Learned estimates of DFT results for known or invented materials (not simulated directly):

## amorphous Si₂₃.₃La₈.₁Y₃.₉O₆₄.₇
an ML model of a learned potential results
density: 3.57 g/cc

## amorphous La44Al43Si13 oxide
an ML model of a learned potential results
density: 4.55 g/cc

## amorphous Si76Sr19Ti5 oxynitride with 30% N
an ML model of a learned potential results
density: 3.01 g/cc

## amorphous Al₄₁Ta₂.₂O₃₇N₁₉.₉
an ML model of a learned potential results
density: 3.42 g/cc

## amorphous germanium-tellurium-selenium-sulfur (14 at.% Ge, 28 at.% Te, 35 at.% Se and 23 at.% S)
an ML model of a learned potential results
density: 4.19 g/cc

## amorphous germanium-silicon-sulfur (13 at.% Ge, 24 at.% Si and 63 at.% S)
an ML model of a learned potential results
density: 1.97 g/cc

## amorphous Si₁₁.₁Ta₁₀.₄Ti₁₀.₁O₆₈.₄
an ML model of a learned potential results
density: 4.33 g/cc

## amorphous Y₁₉.₈Si₁₅.₅La₄.₄O₄₆.₄N₁₃.₉
an ML model of a learned potential results
density: 4.54 g/cc

## amorphous germanium-silicon-arsenic-tellurium (5 at.% Ge, 3 at.% Si, 4 at.% As and 88 at.% Te)
an ML model of a learned potential results
density: 5.56 g/cc

## amorphous germanium-arsenic-tellurium (21 at.% Ge, 16 at.% As and 63 at.% Te)
an ML model of a learned potential results
density: 5.25 g/cc

## amorphous germanium-tellurium-selenium (51 at.% Ge, 18 at.% Te and 31 at.% Se)
an ML model of a learned potential results
density: 4.92 g/cc

## amorphous Al₁₆Si₁₄.₄Y₉.₆O₄₄.₉N₁₅
an ML model of a learned potential results
density: 3.48 g/cc

## amorphous Ge15As18Se67
an ML model of a learned potential results
density: 4.04 g/cc

## amorphous Si₂₂.₃Y₁₄.₇Ti₂.₈O₃₆.₁N₂₄.₁
an ML model of a learned potential results
density: 3.84 g/cc

## amorphous As15Sb13Se72
an ML model of a learned potential results
density: 4.59 g/cc

## amorphous arsenic-tellurium-selenium-sulfur (37 at.% As, 12 at.% Te, 36 at.% Se and 15 at.% S)
an ML model of a learned potential results
density: 4.19 g/cc

## amorphous Si72Al22Ta6 oxynitride with 33% N
an ML model of a learned potential results
density: 3.05 g/cc

## amorphous antimony-selenium-sulfur (26 at.% Sb, 66 at.% Se and 8 at.% S)
an ML model of a learned potential results
density: 4.84 g/cc

## amorphous Sb57Sc22Al21 oxide
an ML model of a learned potential results
density: 4.20 g/cc

## amorphous gallium-antimony-tellurium-selenium (5 at.% Ga, 30 at.% Sb, 44 at.% Te and 21 at.% Se)
an ML model of a learned potential results
density: 5.69 g/cc

## amorphous Si₃₀.₁Mg₄.₉O₆₅
an ML model of a learned potential results
density: 2.26 g/cc

## amorphous Al₁₈.₈Sc₁₆.₅Ti₂Si₂O₆₀.₈
an ML model of a learned potential results
density: 3.32 g/cc

## amorphous La₁₈.₁Si₁₆.₆Ta₁.₄O₆₃.₉
an ML model of a learned potential results
density: 4.80 g/cc

## amorphous Ge86Al14 oxide
an ML model of a learned potential results
density: 3.11 g/cc